Approximate values from a learned model for materials that may not exist (not calculations)

[ML-DFT-r2SCAN] a-ZrO2/crystalline Al3ZrN4 interface, interfacial oxygen 7 nm⁻² (remark: a learned potential made the glass): unrelaxed work of separation = 5.20 J/m²
[ML-DFT-r2SCAN] a-HfO2/BaZr interface, interfacial oxygen 4.5 nm⁻² (remark: a learned potential made the glass): unrelaxed work of separation = 2.89 J/m²